Estimates, from a fitted model

# ML-estimated thermal conductivity λ [W/(m K)]; ML-estimated Debye temperature [kelvin]; ML-estimated shear modulus [GPa]
Sr$_2$Zr$_6$BCl$_{17}$: 1.2 239 16.1
Hf$_2$SIr: 10 241 69
AlGaSb2: 18 282 31.8
Tb$_{0.6}$Pr$_{0.4}$Sb: 9 234 37.1
Li9NdVSb3O16: 2.0 521 55
Te3CI4Cl12: 0.49 117 4.69
Ni$_{0.2292}$Zn$_{0.1528}$La$_{2.608}$O$_4$: 2.0 378 50
HfTi0.1Zr0.9Si2O8: 9 643 104
Ba$_3$CeCd$_6$P$_7$: 1.7 264 31.1
Pt3.48Rh2.52: 80 338 108
GdOBiSe$_2$: 1.5 196 28.9
Li$_2$MnTeO$_6$: 3.4 547 68
Zn$_{0.08}$Cd$_{0.92}$In$_2$Te$_4$: 1.3 164 14.8
Ir0.92Si0.08O2: 60 433 96
TiGeO$_4$: 5.0 675 97
ScCo$_2$N$_2$: 16 527 99